Surrogate-model predictions

monoclinic TaAs2(20-1)/hexagonal TaB2(10-11) stack by ML-predicted r2SCAN+rVV10 → work of separation W_sep 1.86 J m-2
tetragonal CuAl2(211)/cubic TiRu(111) stack by ML-predicted r2SCAN+rVV10 → work of separation W_sep 4.63 J m-2
tetragonal Zr5Te4(100)/cubic V3Ge(110) stack by ML-predicted r2SCAN+rVV10 → work of separation W_sep 2.27 J m-2
rhombohedral Al4C3(0001)/rhombohedral Bi2Se3(0001) stack by ML-predicted r2SCAN+rVV10 → work of separation W_sep 0.41 J m-2
tetragonal TiAl(001)/tetragonal V3B2(201) stack by ML-predicted r2SCAN+rVV10 → work of separation W_sep 5.08 J m-2
cubic GaAs(110)/cubic Ba2MgWO6(100) stack by ML-predicted r2SCAN+rVV10 → work of separation W_sep 0.64 J m-2
cubic HfN(100)/cubic antiperovskite K3AuO(100) stack by ML-predicted r2SCAN+rVV10 (remark: this method failed a lab check: work of separation) → work of separation W_sep 0.61 J m-2
cubic V3Si(110)/cubic ZrMo2(111) stack by ML-predicted r2SCAN+rVV10 → work of separation W_sep 5.39 J m-2
cubic TmMg(100)/monoclinic Sc2Si2O7(110) stack by ML-predicted r2SCAN+rVV10 (remark: this method failed a lab check: work of separation) → work of separation W_sep 1.59 J m-2
hexagonal NbAu2(11-20)/α-MoB(001) stack by ML-predicted r2SCAN+rVV10 → work of separation W_sep 3.96 J m-2
α-Pt2Si(112)/413 MAX phase AlTi4N3(0001) stack by ML-predicted r2SCAN+rVV10 → work of separation W_sep 4.75 J m-2
orthorhombic ZrSi(010)/α-CdP2(100) stack by ML-predicted r2SCAN+rVV10 (remark: this method failed a lab check: work of separation) → work of separation W_sep 1.15 J m-2
interface between Ba(110) and Ti2N(101) by ML-predicted r2SCAN+rVV10 (remark: this method has passed no lab check, and failed one on pairs that react) → work of separation W_sep 1.52 J m-2
monoclinic Nb2O5(001)/monoclinic Y2GeO5(20-1) stack by ML-predicted r2SCAN+rVV10 → work of separation W_sep 1.92 J m-2
rhombohedral Bi2Se3(0001)/tetragonal Sr4As2O(101) stack by ML-predicted r2SCAN+rVV10 → work of separation W_sep 0.59 J m-2
hexagonal PtSb(10-11)/cubic GaSb(110) stack by ML-predicted r2SCAN+rVV10 (remark: this method failed a lab check: work of separation) → work of separation W_sep 1.39 J m-2